Machine-learning estimates, not calculations

formula  case  functional  pair binding energy at total charge +1 [eV]
θ-Al2O3  Na-on-Al substitution directly beside H at an interstitial site  ML-predicted HSE06  0.87